Estimates for ideal, clean interfaces

## LaMg$_{2}$(100)/CaHCl(001) stack
ML-r2SCAN+rVV10 results
remark: this method failed a lab check: work of separation
work of separation per unit area: 0.27 J/m2